At the ML-r2SCAN+D4 level, the (102) surface of AgS (Pmmn) shows a work function of 5.32 eV.
At the ML-HSE06 level, a (100)-oriented surface of Fr3Gd2YMo6O24 (Pnma, no. 62) (from the bulk band edges) shows an ionization potential (IP) of 7.53 eV.
At the ML-r2SCAN level, a dilute Mg solute in Sn (Fd-3m) shows an enthalpy of solution from the pure element of 0.35 eV.
According to ML-r2SCAN, a (210)-oriented surface of SrPd2Zn (Pnma, no. 62) has a work function of 3.29 eV.
According to ML-r2SCAN+rVV10, TiC(100) (Fm-3m) grown on Sr2TiO4(001) (I4/mmm) (remark: this method failed a lab check) has a work of separation of 0.92 J m-2.
At the ML-HSE06 level, K on Ba's site in BaAg2GeSe4 (I222) (remark: further charges may be stable) shows a (0/−) CTL above the VBM of 0.02 eV.
At the ML-r2SCAN+rVV10 level, a (10-12)-oriented surface of ZrCl (P63/mmc, no. 194) shows a work function of 3.56 eV.
According to ML-r2SCAN with HSE06's shift, a-HfO2-GeO2-Ta2O5 (molar ratio 82.1:12.6:5.3) (remark: a learned potential made the glass; this method failed a lab check) has a predicted Tauc gap energy E_T of 5.14 eV.
At the ML-r2SCAN level, TmCo3Zn9 (C2/m, no. 12) shows a bulk modulus K of 113 GPa.
At the ML-HSE06 level, Na5AlO4 (Pmmn) shows an electronic part of the relative permittivity (ε_el) of 2.42.
At the ML-r2SCAN level, the Ni_Sn + Sn_Ni antisite pair in LaNi5Sn (P63/mmc, no. 194) (charge: 0) shows a formation energy of a close antisite pair of 1.26 eV.
According to ML-r2SCAN, a (111)-oriented surface of TaAg (P4/mmm, no. 123) has a work function of 4.35 eV.
At the ML-r2SCAN level, NaLiHfO3 (C2/c, no. 15) shows an optical dielectric constant calculated with r2SCAN of 3.36.
At the ML-r2SCAN with HSE06's shift level, a-SiO2-ZnO-Al2O3 (molar ratio 82.7:12.6:4.7) (remark: a learned potential made the glass; this method failed a lab check) shows a predicted Tauc gap energy E_T of 5.70 eV.
At the ML-r2SCAN level, Ca5Ta4O15 (P-3c1, no. 165) shows an electron effective mass m* of 2.10 m_0.
According to ML-r2SCAN+rVV10, Zn8O7Se (P-42m) has a modulus of elasticity in shear of 37.2 GPa.
At the ML-r2SCAN+U, with HSE06's ε∞ level, LuGaO3 (Pnma, no. 62) shows a static dielectric constant ε_0 of 19.0.
At the ML model of the study of adsorption in HSE06 (starting from r2SCAN's structures) level, a (001)-oriented surface of V2Rh6Pt (C2/m, no. 12) shows an E_ads(Cl) from HSE06 of -1.21 eV.
At the ML-r2SCAN level, a (100)-oriented surface of BAl2RhO6 (P21/m, no. 11) shows a surface energy σ of 1.03 J m-2.
At the ML-r2SCAN+rVV10 level, Ti(0001) (P63/mmc) grown on Ag2SiS3(001) (P21/c) (remark: this method failed a lab check) shows a work of separation of 2.55 J m-2.
According to ML-r2SCAN with HSE06's shift, amorphous Hf44Zr36Ti20 oxide (remark: a learned potential made the glass; this method failed a lab check) has a predicted Tauc gap energy E_T of 4.38 eV.
According to an ML model of a learned potential, amorphous Ge42Se39Sb19 has a mass per unit volume of 5.00 g/cm^3.
At the ML-HSE06 level, a (110)-oriented surface of CaWON2 (Pmc21, no. 26) (from the bulk band edges) shows an ionization potential (IP) of 6.27 eV.
According to ML-r2SCAN, Na2UZrO6 (Fm-3m, no. 225) has a formation energy per atom of -3.05 eV/atom.